Within ML-r2SCAN+rVV10 with HSE06 band edges, 3C-Ag (111)/cubic BaO (100) (remark: this method failed a lab check) is found to have an electron Schottky barrier of 1.6 eV.